A fitted model's guesses for real and hypothetical materials.

With ML-hybrid DFT (HSE06), we obtain for the (0001) surface of SrZn2N2 in P-3m1 (from the bulk band edges) a VBM depth below vacuum of 4.46 eV.
Calculations on the (011) surface plane of zirconium copper oxide (ZrCu$_4$O$_6$) in P2$_1$/m, monoclinic (from the bulk band edges) with ML-hybrid DFT (HSE06) yield a VBM depth below vacuum of 6.73 eV.
Calculations on the (0001) surface plane of manganese aluminum tungsten oxide (MnAlW$_2$O$_8$) in P$\bar{3}$m1, trigonal (from the bulk band edges) with ML-hybrid DFT (HSE06) yield a VBM depth below vacuum of 5.84 eV.
Calculations on a GaB$_3$O$_6$(103) slab in P$\bar{1}$, triclinic (from the bulk band edges) with ML-DFT (r2SCAN) yield a VBM depth below vacuum of 8.28 eV.
With ML-DFT (r2SCAN), we obtain for a CuPS(100) slab in Pnma, orthorhombic (from the bulk band edges) a VBM depth below vacuum of 4.42 eV.
Calculations on the (001) surface plane of Be(H$_2$PO$_2$)$_2$ (beryllium hypophosphite) in P4$_1$2$_1$2, tetragonal (from the bulk band edges) with ML-hybrid DFT (HSE06) yield a VBM depth below vacuum of 7.36 eV.
With ML-r2SCAN+U, we obtain for a ScCrGa$_2$AgF$_{13}$(100) slab in P$\bar{1}$, triclinic (from the bulk band edges) a VBM depth below vacuum of 7.60 eV.
With ML-DFT (r2SCAN), we obtain for a Ba$_2$GaAsTe$_5$(110) slab in Cmc2$_1$, orthorhombic (from the bulk band edges) a VBM depth below vacuum of 4.86 eV.
With ML-DFT (r2SCAN), we obtain for a Sr$_4$GeSe$_5$(130) slab in I4, tetragonal (from the bulk band edges) a VBM depth below vacuum of 4.61 eV.
Calculations on the (110) surface plane of strontium indium aluminum oxide (Sr$_2$InAlO$_5$) in Pbcn, orthorhombic (from the bulk band edges) with ML-DFT (r2SCAN) yield a VBM depth below vacuum of 4.82 eV.
With ML-r2SCAN+U, we obtain for the (101) surface plane of strontium chromium oxide (Sr$_3$CrO$_5$) in I4/mcm, tetragonal (from the bulk band edges) a VBM depth below vacuum of 4.17 eV.
Calculations on the (110) surface of Fr4CrIr3F24 in Cc (from the bulk band edges) with ML-hybrid DFT (HSE06) yield a VBM depth below vacuum of 8.10 eV.
With ML-DFT (r2SCAN), we obtain for the (102) surface plane of cadmium aluminum tin antimonide (CdAl$_2$SnSb$_4$) in I$\bar{4}$, tetragonal (from the bulk band edges) a VBM depth below vacuum of 4.78 eV.
Calculations on a Mg$_2$TiAl$_{11}$AgO$_{20}$(010) slab in Cmcm, orthorhombic (from the bulk band edges) with ML-DFT (r2SCAN) yield a VBM depth below vacuum of 3.72 eV.
Calculations on the (110) surface plane of KTcO$_4$ (potassium pertechnetate) in C2/c, monoclinic (from the bulk band edges) with ML-hybrid DFT (HSE06) yield a VBM depth below vacuum of 8.08 eV.
With ML-DFT (r2SCAN), we obtain for the (110) surface plane of FePO$_4$ (iron(III) phosphate) in C222$_1$, orthorhombic (from the bulk band edges) a VBM depth below vacuum of 8.67 eV.
With ML-r2SCAN+U, we obtain for a CsCoPO$_4$(111) slab in P2$_1$/c, monoclinic (from the bulk band edges) a VBM depth below vacuum of 5.56 eV.
Calculations on the (10$\bar{1}$4) surface plane of lithium actinium antimonide (Li$_6$AcSb$_3$) in R$\bar{3}$m, rhombohedral (from the bulk band edges) with ML-DFT (r2SCAN) yield a VBM depth below vacuum of 3.54 eV.
With ML-hybrid DFT (HSE06), we obtain for a CuAl$_2$AsTe$_2$(001) slab in I$\bar{4}$m2, tetragonal (from the bulk band edges) a VBM depth below vacuum of 4.94 eV.
With ML-r2SCAN+rVV10, we obtain for the (010) surface of GaAs2 in Pbam (from the bulk band edges) a VBM depth below vacuum of 5.03 eV.
Calculations on a trirutile-type lithium hexafluorotitanate(101) slab (from the bulk band edges) with ML-DFT (r2SCAN) yield a VBM depth below vacuum of 9.53 eV.
With ML-hybrid DFT (HSE06), we obtain for the (100) surface of Ba3Y2Cu2SiO10 in C2/m (from the bulk band edges) a VBM depth below vacuum of 5.41 eV.
Calculations on a Be$_5$O$_2$(VO$_4$)$_2$(010) slab in P$\bar{1}$, triclinic (from the bulk band edges) with ML-DFT (r2SCAN) yield a VBM depth below vacuum of 7.81 eV.
With ML-DFT (r2SCAN), we obtain for the (201) surface plane of LaYO$_2$(O$_2$) in Cm, monoclinic (from the bulk band edges) a VBM depth below vacuum of 5.56 eV.